Task: estimate the ML-r²SCAN result for cubic SrLa31 in Pm-3m.
Answer: D(EF) 1.33 per eV per atom

Q: What does ML-r2SCAN+rVV10 give for α-BaCu2S2(001) on top of tetragonal InGaP2(100) [zincblende (110)]?
A: The interface dipole barrier is 0.00 eV.

Task: estimate the ML-r²SCAN result for Sr3V2Ir4O15 in Pmm2.
Answer: universal anisotropy 0.77

Task: estimate the ML-HSE06 result for half-Heusler YNiSb.
Answer: predicted band gap with SOC 0.48 eV

Q: What does ML-r²SCAN give for Ti4MoC5 in R-3m?
A: The ε2 at 2 eV excluding the intraband (Drude) term is 14.9.

Task: estimate the ML-r2SCAN with HSE06 band edges result for the W5Si3–AlGaN2(0001) interface (remark: this method failed a lab check).
Answer: φBp 2.57 eV

Task: estimate the ML-r²SCAN result for Mg5Ni4Cu in P4/mmm.
Answer: elastic constant C11 136 GPa

Q: What does ML-HSE06 give for triclinic ordered Sm2In0.5Ga0.5BS6 in P-1 (remark: 4f levels left out)?
A: The predicted lowest direct bandgap including spin-orbit interaction is 2.90 eV.

Task: estimate the ML-HSE06 result for monoclinic Y3SbO7 in P2_1/c.
Answer: linear birefringence 0.025

Task: estimate the ML-r²SCAN result for orthorhombic Lu7CdIn7Rh14Au3 in Immm.
Answer: ε2 at 3 eV excluding the intraband (Drude) term 11.0

Q: What does ML-r²SCAN give for tetragonal Hf5Ti6VCr14Sn6 in P4/nmm?
A: The solar energy absorption of an opaque layer is 47.1 %.

Task: estimate the ML-r²SCAN result for Hf2GaC in R3m.
Answer: universal anisotropy 0.089